compound, symmetry, functional, plasma frequency [eV]
Zn6FeSb3Pd8Pt2, "Pmn21, No. 31", ML-r2SCAN meta-GGA, 3.40